Approximate values from a learned model for real and hypothetical materials:

Crystal	Theory	Remark	Result
InxGa1−xAs (x = 0.875)/MgS1−xSex (x = 0.75) heterostructure on a (001) In0.375Al0.625As substrate	ML-HSE06 + SOC	this method failed a lab check	valence-band edge of In0.875Ga0.125As above that of MgS0.25Se0.75 2.0 eV
InAs1−xPx (x = 0.375)/Zn0.0625Mg0.9375S0.4375Te0.5625 heterostructure on a (001) GaSb substrate	ML-HSE06 + SOC	this method failed a lab check	valence-band edge of InAs0.625P0.375 above that of Zn0.0625Mg0.9375S0.4375Te0.5625 0.8 eV
In0.125Ga0.875As0.125Sb0.875/Al0.875Ga0.125As0.9375Sb0.0625 heterostructure on a (001) GaAs0.3125Sb0.6875 substrate	ML-HSE06 + SOC	this method failed a lab check	valence-band edge of In0.125Ga0.875As0.125Sb0.875 above that of Al0.875Ga0.125As0.9375Sb0.0625 0.9 eV
ZnxCd1−xSe (x = 0.875)/InAs1−xPx (x = 0.5625) heterostructure on a (001) InP substrate	ML-HSE06 + SOC	this method failed a lab check	valence-band edge of Zn0.875Cd0.125Se above that of InAs0.4375P0.5625 -0.6 eV
AlAs1−xSbx (x = 0.9375)/GaAs1−xSbx (x = 0.75) heterostructure on a (001) GaSb substrate	ML-HSE06 + SOC	this method failed a lab check	valence-band edge of AlAs0.0625Sb0.9375 above that of GaAs0.25Sb0.75 -0.4 eV
In0.25Ga0.75As0.75Sb0.25/In0.4375Al0.5625As0.5P0.5 heterostructure on a (001) InP substrate	ML-HSE06 + SOC	this method failed a lab check	valence-band edge of In0.25Ga0.75As0.75Sb0.25 above that of In0.4375Al0.5625As0.5P0.5 0.7 eV
In0.5625Ga0.4375As0.0625Sb0.9375/InP0.5625Sb0.4375 on In0.125Al0.875Sb(001)	ML-HSE06 + SOC	this method failed a lab check	valence-band edge of In0.5625Ga0.4375As0.0625Sb0.9375 above that of InP0.5625Sb0.4375 0.4 eV
InxAl1−xP (x = 0.6875)/In0.25Al0.5625Ga0.1875As heterostructure on a (001) GaAs substrate	ML-HSE06 + SOC	this method failed a lab check	valence-band edge of In0.6875Al0.3125P above that of In0.25Al0.5625Ga0.1875As -0.4 eV
CdS0.625Te0.375/Zn0.5625Mg0.4375Te on ZnTe(001)	ML-HSE06 + SOC	this method failed a lab check	valence-band edge of CdS0.625Te0.375 above that of Zn0.5625Mg0.4375Te -0.2 eV
InxGa1−xAs (x = 0.6875)/In0.625Ga0.375As0.8125P0.1875 heterostructure on a (001) In0.75Al0.25As substrate	ML-HSE06 + SOC	this method failed a lab check	valence-band edge of In0.6875Ga0.3125As above that of In0.625Ga0.375As0.8125P0.1875 0.0 eV
AlxGa1−xAs (x = 0.9375)/AlxGa1−xAs (x = 0.6875) heterostructure on a (001) GaAs substrate	ML-HSE06 + SOC	this method failed a lab check	valence-band edge of Al0.9375Ga0.0625As above that of Al0.6875Ga0.3125As -0.2 eV
CdS/Al0.125Ga0.875As0.75Sb0.25 heterostructure on a (110) GaAs substrate	ML-HSE06 + SOC	this method failed a lab check	valence-band edge of CdS above that of Al0.125Ga0.875As0.75Sb0.25 -1.7 eV
In0.0625Ga0.9375As0.375Sb0.625/HgxMg1−xS (x = 0.125) heterostructure on a (001) GaAs substrate	ML-HSE06 + SOC	this method failed a lab check	valence-band edge of In0.0625Ga0.9375As0.375Sb0.625 above that of Hg0.125Mg0.875S 2.5 eV
InAs/Si1−xGex (x = 0.75) heterostructure on a (001) InP substrate	ML-HSE06 + SOC	this method failed a lab check	valence-band edge of InAs above that of Si0.25Ge0.75 -0.3 eV
InxGa1−xP (x = 0.625)/ZnxMg1−xS (x = 0.0625) heterostructure on a (001) Si0.96875Ge0.03125 substrate	ML-HSE06 + SOC	this method failed a lab check	valence-band edge of In0.625Ga0.375P above that of Zn0.0625Mg0.9375S 2.1 eV
Si/Si0.78125Ge0.21875 on GaAs(110)	ML-HSE06 + SOC	this method failed a lab check	valence-band edge of Si above that of Si0.78125Ge0.21875 -0.1 eV
In0.375Ga0.625As0.8125Sb0.1875/InP on In0.25Al0.75As(001)	ML-HSE06 + SOC	this method failed a lab check	valence-band edge of In0.375Ga0.625As0.8125Sb0.1875 above that of InP 0.7 eV
InxGa1−xAs (x = 0.3125)/In0.3125Al0.625Ga0.0625As0.5Sb0.5 heterostructure on a (110) ZnS0.25Te0.75 substrate	ML-HSE06 + SOC	this method failed a lab check	valence-band edge of In0.3125Ga0.6875As above that of In0.3125Al0.625Ga0.0625As0.5Sb0.5 -0.2 eV
AlAs1−xSbx (x = 0.5625)/InxAl1−xP (x = 0.6875) heterostructure on a (001) In0.375Al0.625As substrate	ML-HSE06 + SOC	this method failed a lab check	valence-band edge of AlAs0.4375Sb0.5625 above that of In0.6875Al0.3125P 0.7 eV
InxAl1−xAs (x = 0.875)/AlAs1−xSbx (x = 0.75) heterostructure on a (001) InP substrate	ML-HSE06 + SOC	this method failed a lab check	valence-band edge of In0.875Al0.125As above that of AlAs0.25Sb0.75 -0.2 eV
InxGa1−xSb (x = 0.0625)/Al0.375In0.625As0.375Sb0.625 heterostructure on a (110) GaSb substrate	ML-HSE06 + SOC	this method failed a lab check	valence-band edge of In0.0625Ga0.9375Sb above that of Al0.375In0.625As0.375Sb0.625 0.3 eV
InAs/AlP0.125Sb0.875 on InAs(001)	ML-HSE06 + SOC	this method failed a lab check	valence-band edge of InAs above that of AlP0.125Sb0.875 -0.1 eV
InxGa1−xSb (x = 0.75)/In0.75Al0.0625Ga0.1875As heterostructure on a (001) GaSb substrate	ML-HSE06 + SOC	this method failed a lab check	valence-band edge of In0.75Ga0.25Sb above that of In0.75Al0.0625Ga0.1875As 0.8 eV
Al0.6875Ga0.3125As0.6875P0.3125/Al0.4375Ga0.5625As on GaAs(001)	ML-HSE06 + SOC	this method failed a lab check	valence-band edge of Al0.6875Ga0.3125As0.6875P0.3125 above that of Al0.4375Ga0.5625As -0.2 eV
In0.6875Al0.3125As0.6875P0.3125/AlAs heterostructure on a (001) In0.25Ga0.75As substrate	ML-HSE06 + SOC	this method failed a lab check	valence-band edge of In0.6875Al0.3125As0.6875P0.3125 above that of AlAs 0.3 eV
ZnxCd1−xSe (x = 0.8125)/GaAs heterostructure on a (001) GaAs substrate	ML-HSE06 + SOC	this method failed a lab check	valence-band edge of Zn0.8125Cd0.1875Se above that of GaAs -0.8 eV
InxGa1−xAs (x = 0.5625)/GaAs1−xSbx (x = 0.5) heterostructure on a (001) In0.8125Al0.1875As substrate	ML-HSE06 + SOC	this method failed a lab check	valence-band edge of In0.5625Ga0.4375As above that of GaAs0.5Sb0.5 -0.3 eV
Si1−xGex (x = 0.84375)/Si1−xGex (x = 0.34375) heterostructure on a (001) GaAs substrate	ML-HSE06 + SOC	this method failed a lab check	valence-band edge of Si0.15625Ge0.84375 above that of Si0.65625Ge0.34375 0.3 eV
AlSb/InxAl1−xSb (x = 0.1875) heterostructure on a (110) InAs0.8125Sb0.1875 substrate	ML-HSE06 + SOC	this method failed a lab check	valence-band edge of AlSb above that of In0.1875Al0.8125Sb -0.1 eV
AlP/GaAs1−xSbx (x = 0.1875) heterostructure on a (001) GaAs substrate	ML-HSE06 + SOC	this method failed a lab check	valence-band edge of AlP above that of GaAs0.8125Sb0.1875 -1.2 eV
AlAs1−xPx (x = 0.6875)/Si1−xSnx (x = 0.09375) heterostructure on a (001) Si0.8125Ge0.1875 substrate	ML-HSE06 + SOC	this method failed a lab check	valence-band edge of AlAs0.3125P0.6875 above that of Si0.90625Sn0.09375 -0.9 eV
InxAl1−xP (x = 0.75)/In0.5Al0.125Ga0.375As0.25P0.75 heterostructure on a (001) GaAs substrate	ML-HSE06 + SOC	this method failed a lab check	valence-band edge of In0.75Al0.25P above that of In0.5Al0.125Ga0.375As0.25P0.75 -0.2 eV